# Values estimated by a neural network for materials that may not exist (not calculations)

ML-HSE06 gives Na2N8H24Te2 (space group P63/mmc) an estimated E_g^SOC of 2.00 eV.